According to ML-r2SCAN meta-GGA, ZrK4O4 (space group P21/c, monoclinic) has a net magnetic moment of 0.000 μB per atom.